Machine-learning estimates for possibly hypothetical materials (not first-principles results):

1. GdZr7O15F (R3): ML-DFT (r2SCAN) ab-plane hole mass 4.9 m_0
2. Er2H2BrCl3 (P3m1): ML-r²SCAN+rVV10 ab-plane hole mass 1.88 m_0
3. Mg(SH)Br (P63mc): ML-r²SCAN+rVV10 ab-plane hole mass 1.31 m_0
4. FrRbCa3Nb2O9 (R32, rhombohedral): ML-DFT (r2SCAN) ab-plane hole mass 5.4 m_0
5. PbMgSrF6 (P-31c, trigonal): ML-DFT (r2SCAN) ab-plane hole mass 1.64 m_0
6. Ga3I2Cl (I4/mmm, tetragonal): ML-r²SCAN+rVV10 ab-plane hole mass 0.229 m_0
7. CaSn2P2 (P63/mmc): ML-r²SCAN+rVV10 ab-plane hole mass 1.07 m_0
8. Sr2VO3 (P-3m1, trigonal): ML-r²SCAN+U ab-plane hole mass 11.3 m_0
9. Li6BaO4 (P6_3mc, hexagonal): ML-DFT (r2SCAN) ab-plane hole mass 4.1 m_0
10. Ca5Nb4O15 (P-3m1, trigonal): ML-DFT (r2SCAN) ab-plane hole mass 2.65 m_0
11. AgCu2Sc3S6 (P31m, trigonal): ML-DFT (r2SCAN) ab-plane hole mass 0.76 m_0
12. FrLiSO4 (P63): ML-DFT (r2SCAN) ab-plane hole mass 13.8 m_0
13. Ba2GaO3F (I4mm, tetragonal): ML-DFT (r2SCAN) ab-plane hole mass 0.78 m_0
14. CsPb(AlF4)Cl2 (P-4m2, tetragonal): ML-DFT (r2SCAN) ab-plane hole mass 1.28 m_0
15. PbWS4 (I41/a): ML-DFT (r2SCAN) ab-plane hole mass 0.86 m_0
16. CuScOSe (R-3m, rhombohedral): ML-DFT (r2SCAN) ab-plane hole mass 0.62 m_0
17. Ra8Sb5I (I-4): ML-r²SCAN+rVV10 ab-plane hole mass 0.96 m_0
18. NpBIF (R3m): ML-r²SCAN+rVV10 ab-plane hole mass 4.8 m_0
19. NaAsF6 (R-3m): ML-r²SCAN+rVV10 ab-plane hole mass 5.9 m_0
20. Sr3As2 (R-3c, rhombohedral): ML-DFT (r2SCAN) ab-plane hole mass 2.71 m_0
21. Na2CeF6 (P-31m): ML-DFT (r2SCAN) ab-plane hole mass 9.2 m_0
22. GeTa3(CrO4)6 (R3, rhombohedral): ML-DFT (r2SCAN) ab-plane hole mass 15.9 m_0
23. Tl6SeI4 (P4/mnc, tetragonal): ML-r²SCAN+rVV10 ab-plane hole mass 0.57 m_0
24. K6Dy2Y3Tl3TeSe14 (R3c, rhombohedral): ML-r²SCAN+rVV10 ab-plane hole mass 0.84 m_0
25. Rb3AsO4 (P6_3, hexagonal): ML-DFT (r2SCAN) ab-plane hole mass 20.1 m_0
26. SrZrN2 (P4/nmm, tetragonal): ML-DFT (r2SCAN) ab-plane hole mass 0.55 m_0
27. CaTc2O8 (P-3m1, trigonal): ML-r²SCAN+rVV10 ab-plane hole mass 5.0 m_0
28. MgTe3O7 (R-3): ML-r²SCAN+U ab-plane hole mass 4.4 m_0
29. GdMgPuO6 (P312, trigonal): ML-DFT (r2SCAN) ab-plane hole mass 4.3 m_0
30. TlBC4P4 (I4_1/a, tetragonal): ML-DFT (r2SCAN) ab-plane hole mass 1.66 m_0
31. ordered ZnTe0.5S0.5 (P3, trigonal): ML-r²SCAN+rVV10 ab-plane hole mass 0.58 m_0
32. Li2RaP2 (I4/mmm, tetragonal): ML-DFT (r2SCAN) ab-plane hole mass 0.66 m_0